These calculated values have been blurred a little, so none is exact.

This section concerns substitutional Ga on the Zn site complexed with substitutional Mg on the Zn site in wurtzite zinc oxide, whose association energy for neutral defects (positive means attraction) in approximate HSE06 is about 0.0 eV.
In the approximate HSE06 description of substitutional Al on the Ga site complexed with a Ga interstitial in beta-gallium oxide (C2/m), the association energy for neutral defects (positive means attraction) is -0.70 eV.
What does approximate HSE06 give for the association energy for neutral defects (positive means attraction) of C on N's site next to a vacancy of O in Si2N2O (Cmc21)? 0.2 eV.
Q: What is the approximate HSE06 association energy for neutral defects (positive means attraction) for substitutional F on the O site complexed with substitutional Si on the In site in cubic indium oxide? A: 0.15 eV.
Next is a missing Sn atom complexed with a H interstitial defect in rutile tin dioxide (P4<sub>2</sub>/mnm) (remark: the host may rearrange around v_Sn–H_i(0); v_Sn–H_i can rearrange into a lower defect; v_Sn(0) can rearrange into a lower defect; the host may rearrange around v_Sn(0); v_Sn can rearrange into a lower defect), where approximate HSE06 puts the association energy for neutral defects (positive means attraction) at about 2.9 eV.
